Rough figures, taken from calculations and perturbed at random

According to approximate DFT-HSE06, a F–Si defect pair (F_C–Si_C) in 4H-silicon carbide (P6₃mc, #186) has a complex binding energy (positive means attraction) for F_C••• + Si_C× -> (F_C-Si_C)••• of -0.13 eV.